ZrMo₂(100)/PrOI(001) by ML-r2SCAN+rVV10 with HSE06 band edges (remark: this method failed a lab check; 4f levels left out) → electron barrier 0.79 eV
Al1 Ca4 Ga1 La2 O10(100) surface (P4mm), from the bulk band edges by ML-HSE06 hybrid DFT → ionization potential 4.99 eV
Ca3 Zn2(001) surface (Immm) by ML-r2SCAN meta-GGA → work function 2.64 eV
La1 Pd2 Pt6 Y3 (P-6) by ML-DFT (PBEsol) → resistivity at 300 K 32.7 μΩ cm
Ba1 Bi2 Si1 (P-1) by ML-r2SCAN meta-GGA → shear modulus 12.9 GPa
Rh2 S6 Si1 Zn1 (Imma), neutral missing zinc atom (v_Zn), Zn-rich by ML-r2SCAN+rVV10 → defect formation energy 2.99 eV
amorphous In44Zn40Si16 oxide by ML-r2SCAN+rVV10 (remark: a learned potential made the glass) → formation energy -1.94 eV/atom
N2 Re4 S1 Ti3(001) surface (C2/m) by ML-r2SCAN meta-GGA → work function 4.33 eV
interface between largely disordered Sr₃Ir and amorphous SiO₂ by ML-r2SCAN meta-GGA (remark: a learned potential made the glass) → unrelaxed work of separation 2.88 J/m²
Au2 Gd2 Sn1 (P4/mbm) by ML-r2SCAN meta-GGA → shear modulus 34.1 GPa
Rb1 Sb2 (C2/m) by ML-r2SCAN and r2SCAN+rVV10 → static permittivity 11.9
amorphous Hf49Ni32Y19 oxide by ML-r2SCAN meta-GGA (remark: a learned potential made the glass) → static dielectric constant 18.4
non-crystalline Si₀.₇₄Ge₀.₁₉Al₀.₀₇O₁.₉₆₅ by ML-r2SCAN with HSE06's shift (remark: a learned potential made the glass; this method failed a lab check) → predicted Tauc gap 6.00 eV
germanium selenide (GeSe) (Cmcm), (010) surface plane by ML-r2SCAN+rVV10 → surface energy 0.18 J/m²
O8 Sn1 Ti3 (Pc) by ML-HSE06 hybrid DFT (remark: without LO-TO splitting) → top optical phonon 846 cm⁻¹
B1 O9 Ta3(010) surface (P2₁/m), from the bulk band edges by ML-HSE06 hybrid DFT → ionization potential 8.91 eV
non-crystalline Hf₀.₆₈Y₀.₃₂OxNy (N/(N+O) = 0.3) by ML-r2SCAN meta-GGA (remark: a learned potential made the glass) → static dielectric constant 21.8
La1 Na1 Te3 Zn1(010) surface (Cmcm) by ML-r2SCAN meta-GGA → ionization potential 4.42 eV
Mg1 Nb6 O16 (Cm), missing niobium atom (v_Nb) by ML-HSE06 hybrid DFT (remark: further charges may be stable) → transition level above valence band (+1/0) 1.00 eV
TiGa3 on InAlAs2(001) by ML-r2SCAN meta-GGA → interface energy 0.92 J/m²
Lu2 Mo1 O6(11-21) surface (P321) by ML-r2SCAN meta-GGA → ionization potential 6.48 eV
NbSe₂–1L-Bi₂Te₃ interface by ML-r2SCAN+rVV10 → unrelaxed work of separation 0.28 J/m²
Ca1 K2 Sb2 Zn1(010) surface (Pmc2₁) by ML-r2SCAN meta-GGA → ionization potential 1.85 eV
PbTi2GeO6 (R3), at 300 K by ML-r2SCAN meta-GGA → isotopically pure lattice thermal conductivity 3.7 W/(m K)